Crystal  Space group  Case  Method  Remark  Result
PdHf3S8  P2/m  -  ML-DFT-HSE06  -  predicted band gap 0.88 eV
Si$_{3}$Al$_{2}$N  P4$_{1}$32  (210) slab  ML-DFT-r2SCAN  -  surface energy 0.94 J/m²
TiAl(101) on MgTiO3(10−14) (ilmenite structure)  -  -  ML-r²SCAN+rVV10 with HSE06 band edges  -  electron barrier 0.79 eV
Ag$_{10}$Te$_{5}$Se$_{3}$S$_{2}$  P1  -  ML-G0W0 with spin-orbit coupling  -  predicted band gap 0.53 eV
Ca$_{3}$Pa$_{3}$In$_{3}$Ge$_{2}$Pt$_{4}$  Pmmm  -  ML-DFT-r2SCAN  -  bulk modulus 89 GPa
CdTe(001) contacted by Pd$_{3}$B  -  -  ML-r²SCAN with HSE06 band edges  this method failed a lab check  electron barrier 0.45 eV
MgNb$_{4}$ZnO$_{12}$  C222  -  ML-r²SCANh  -  static dielectric constant 32.4
AlCrGaPt$_{9}$  P-4  -  ML-DFT-r2SCAN  -  formation energy -0.48 eV per atom
Rb2GeBr6  Fm-3m  -  ML-r²SCAN+rVV10  -  hole mass 1.44 m_e
PbZn$_{3}$S$_{4}$  Pm  substitutional Ga impurity at the Zn site (GaZn)  ML-DFT-HSE06  further charges may be stable  transition level above valence band (+1/0) 2.19 eV
V$_{4}$InAs$_{3}$  Imm2  (001) slab  ML-DFT-r2SCAN  -  surface energy 1.01 J/m²
Ta$_{2}$LaSiN$_{3}$  C2/m  -  ML-DFT-HSE06  -  predicted band gap 0.00 eV
MgPt2Ge  Pnma  (010) surface  ML-DFT-PBEsol  -  work function 4.53 eV
GeSiF$_{6}$  C2/c  (312) slab, from the bulk band edges  ML-DFT-r2SCAN  -  ionization potential 8.96 eV
HfTeSe4  Cmc21  -  ML-DFT-r2SCAN  -  electronic permittivity by r2SCAN 11.6
V3Mn3B8  Pmm2  -  ML-DFT-r2SCAN  -  bulk modulus 257 GPa
Sc$_{2}$OSe$_{2}$  C2/m  (101) slab  ML-DFT-r2SCAN  -  ionization potential 5.74 eV
I-42d ZnSnAs$_{2}$(100)/Fd-3m Si(100) interface, fit 2  -  -  ML-r²SCAN+rVV10 with HSE06 band edges  -  valence offset (film less substrate) 0.22 eV
Cu$_{2}$PF  C2/m  -  ML-r²SCAN+rVV10, from the Fermi surface  -  mean plasma frequency 4.20 eV
Y8CoCu2  C2/m  -  ML-DFT-r2SCAN  -  shear modulus 24.6 GPa
amorphous Ge$_{24}$As$_{24}$Te$_{52}$  -  -  ML-r²SCAN+rVV10  a learned potential made the glass  Young's modulus 22.1 GPa
Sr6TaCo2Sb3O18  P1  -  ML-DFT-HSE06  -  electronic permittivity 3.87
amorphous Zr29Hf27Ti22Mo22 oxide  -  -  ML-r²SCAN with HSE06's shift  a learned potential made the glass; this method failed a lab check  predicted Tauc gap 4.02 eV
Ama2 Sr$_{2}$GeSe$_{4}$(100) on a Fd-3m Ge(111) substrate, fit 2  -  -  ML-r²SCAN+rVV10  this method failed a lab check  work of separation 0.82 J/m²